About these data: all values are estimated by a machine-learned model of the named method and are neither calculated nor measured. Some random noise has been added.

The ML-estimated r2SCAN relaxed work of separation for Mg(0001) on Mo2C(111) (ζ-Fe2N structure) with an amount of C equivalent to 0.50 ML between them (remark: not checked against measurements) is 3.1 J/m².
Question: For the Y(0001)-on-α-MoB-type MoB(112) interface carrying Al at 0.80 monolayer coverage (remark: not checked against measurements), what is the work of separation after relaxation in ML-estimated r2SCAN? Answer: 3.0 J/m².
The ML-estimated r2SCAN result for the work of adhesion (energy per area to part the interface into relaxed surfaces, leaving the impurity where the energy is lower) of wurtzite-type GaN(11-20) covered first with 1.57 ML of F and then with Sb(0001) (remark: not checked against measurements) is 0.7 J/m².
The ML-estimated r2SCAN relaxed separation energy per unit area for a layer of Au(111) on a substrate of YVO4(100) (zircon structure) with an amount of S equivalent to 0.58 ML sandwiched between them (remark: not checked against measurements) is 0.24 J/m².
The predicted relaxed separation work for Au(001) bonded to rock salt-type VN(110) with C at 0.67 monolayer coverage in between (remark: not checked against measurements), using ML-estimated r2SCAN, is 1.0 J/m².
Note that the ML-estimated r2SCAN work of adhesion (energy per area to part the interface into relaxed surfaces, leaving the impurity where the energy is lower) for the Sb(0001)/Co2Si-type Ni2Si(100) junction incorporating Cr at a dose of 5.4e14 cm^-2 (remark: not checked against measurements) is about 1.8 J/m².
Note that the ML-estimated r2SCAN+rVV10 work of separation (relaxed separated slabs minus the joined interface, per unit area, with the impurity on its preferred side) for CuAu(101)/YOF(0001) (rhombohedral oxyfluoride structure) with an amount of B equivalent to 0.33 ML between film and substrate (remark: this method failed a lab check: a work of adhesion's change between two substrates) is 0.5 J/m².
The ML-estimated r2SCAN+rVV10 number for the relaxed separation energy per unit area of Y(0001) on MoN(10-10) (δ-MoN structure) with 7.8 N atoms per square nanometre trapped beneath the film (remark: this method has passed no lab check, and failed one on pairs that react) is 0.9 J/m².
